Throughout this document, values are a machine-learned model's estimates of what the named functional would produce, not calculations or measurements. Some random noise has been added.

The ML-predicted hybrid DFT (HSE06) association energy for neutral defects (isolated defects minus complex) for Ga on Ge's site next to interstitial Pt in zinc-blende SiGe (F-43m, an ordered alloy) is about 1.41 eV.
We report the ML-predicted hybrid DFT (HSE06) E<sub>b</sub> (positive = bound) for neutral defects for Te on Ge's site next to interstitial S in diamond-cubic Ge (Fd-3m) as 0.8 eV.
System: a fluorine–manganese defect pair (FSi–MnSi) in silicon-I; functional: ML-predicted hybrid DFT (HSE06); binding energy (positive if they attract) (between neutral defects): 2.14 eV.
System: the Mo_i defect added to a complex of one vacancy and three Be on adjoining lattice sites in diamond-cubic germanium (remark: all defects neutral); functional: ML-predicted hybrid DFT (HSE06); incremental interstitial binding energy: 2.30 eV.
Question: For a Mo interstitial defect complexed with Zn on a lattice site in diamond-cubic germanium, what is the binding energy of the complex (neutral defects, positive means attraction) in ML-predicted hybrid DFT (HSE06)? Answer: about 1.8 eV.
Q: What is the ML-predicted hybrid DFT (HSE06) neutral-interstitial binding energy for the defect in Si-I made by adding an extra sodium atom between lattice sites to a vacancy whose nearest neighbours include two Ga? A: 2.1 eV.
The entry for Sc(Si)–Clᵢ in silicon-I records the ML-predicted hybrid DFT (HSE06) binding energy Eb (neutral defects, energy released on pairing) as 2.1 eV.
Here the pairing energy (> 0 is attractive) for neutral pair from neutral constituents for the B-H pair (B_{i}–H_{i}) in zinc-blende SiGe (alloy in an ordered configuration) is given by ML-predicted hybrid DFT (HSE06) as about 2.55 eV.
Within ML-predicted hybrid DFT (HSE06), the binding energy (positive = bound) for neutral pair from neutral constituents for Br on Si's site next to interstitial Cr in zinc-blende SiGe (F-43m, an ordered alloy) comes to about 1.7 eV.
Next is B on Ge's site next to Br on Si's site in zinc-blende SiGe (F-43m, an ordered alloy), where ML-predicted hybrid DFT (HSE06) puts the association energy (neutral pair from neutral constituents, positive = bound) at about 1.5 eV.
Next is As on Si's site next to Ca on Si's site in diamond cubic Si (Fd-3m), where ML-predicted hybrid DFT (HSE06) puts the binding energy (positive if they attract) (between neutral defects) at 1.90 eV.
System: the Zn2V complex in elemental silicon (Si) after capturing an interstitial boron atom; functional: ML-predicted hybrid DFT (HSE06); neutral-interstitial binding energy: 4.55 eV.
For a system consisting of vanadium at an interstitial site neighboring S incorporated on the Si sublattice in zinc-blende Si₀.₅Ge₀.₅ (an ordered alloy), the ML-predicted hybrid DFT (HSE06) E_bind for neutral pair from neutral constituents (positive if bound) is 1.1 eV.
Question: For a Mo–Ni defect pair (Mo_Si–Ni_Si) in diamond cubic elemental silicon (#227), what is the binding energy (positive if they attract) (between neutral defects) in ML-predicted hybrid DFT (HSE06)? Answer: 0.81 eV.
For a cluster of one Mg and one Ga substituted next to a vacancy in diamond cubic Si (Fd-3m), ML-predicted hybrid DFT (HSE06) gives the full dissociation energy (cost of separating the cluster into a vacancy and individual dopants, all neutral) as 3.6 eV.
